Estimates, from a fitted model

ML-estimated compression modulus [GPa]:
Ge2.86O0.7F3.3: 17
Ag12Au4Mg: 120
rhombohedral Br9Er2Tl3 (R-3c, rhombohedral): 17
Te0.85Zr0.15: 24
CNb2Rh2: 260
Co0.9Mn0.1: 160
GeMo6Se8: 55
Fm-3m Co3SnF8: 78
As3Cs2: 14
Er2Ti2Se7: 60
GeO3: 35
Zn0.74Fe0.18Pb0.0048Mg0.0752Al1.99O4: 210
orthorhombic O9V2W2 (Fdd2, orthorhombic): 140
Sr5Hf3PdF26: 50
cubic ZrC0.546N0.364 (Fm-3m, cubic): 230
N7SmSrTi4: 170